Estimated by a model fitted to DFT

With ML-HSE06, we obtain for vacancy-mediated Hf_Si (V_Si partner) in the +1 charge state in SiC (P63mc) (4H) an activation energy for migration of 5.81 eV.
With ML-r2SCAN, we obtain for O-site Cl with an adjacent O vacancy in charge state +3 in Y2O3 (Ia-3) (bixbyite) a kinetic barrier to long-range diffusion of 1.78 eV.
Calculations on Fe_i in charge state +2 in Si (diamond-cubic) with ML-predicted r2SCAN yield a migration barrier of 0.71 eV.
With ML-estimated r2SCAN, we obtain for Sc_i in charge state +3 in WSe2 (P63/mmc) (bulk 2H) a diffusion barrier of 1.29 eV.
With surrogate HSE06, we obtain for nitrogen migration by the vacancy mechanism in In2O3 (Ia-3) (bixbyite, on O's site, paired with a vacancy of O, charge +3) a migration barrier of 1.55 eV.
With estimated r2SCAN, we obtain for Ti interstitial, q = +2 in BeO (P63mc) (wurtzite) an energy barrier for diffusion (excluding formation) of 1.28 eV.
With ML-estimated r2SCAN, we obtain for As interstitial with charge +3 in LiTaO3 (R3c) (rhombohedral) a migration barrier of 1.8 eV.
Calculations on Lu_int, q = +3 in HfO2 (polar orthorhombic) with ML-predicted HSE06 yield an energy barrier for diffusion (excluding formation) of 2.56 eV.
With estimated HSE06, we obtain for chromium migration by the interstitial mechanism in GaN (P63mc) (wurtzite, charge +4) a migration barrier of 1.9 eV.
With surrogate r2SCAN, we obtain for the interstitial Ga atom in the +3 charge state in GeO2 (P42/mnm) (rutile) a migration enthalpy of 0.31 eV.
With ML-estimated HSE06, we obtain for the +4 state of Te in interstitial configuration in hafnon, HfSiO4 a migration enthalpy of 2.16 eV.
With estimated r2SCAN, we obtain for Ga migration by the vacancy mechanism in InP (F-43m) (zinc-blende, on P's site, paired with a vacancy of P, charge +1) a long-range migration barrier of 2.27 eV.
Calculations on vacancy-assisted In on Si sites (with V_Si) in CoSi2 (fluorite-type) with ML-estimated r2SCAN yield a migration energy of 2.22 eV.
With ML-estimated r2SCAN, we obtain for mobile interstitial Co carrying total charge +3 in AlAs (F-43m) (zinc-blende) a diffusion barrier of 1.24 eV.
With ML-estimated HSE06, we obtain for the +2 state of Ag_i in SiO2 (α-quartz) a migration barrier of 0.16 eV.
With ML-estimated r2SCAN, we obtain for Ca_Ga + V_Ga complex, q = -4 in GaP (zinc-blende) an activation energy for migration of 2.24 eV.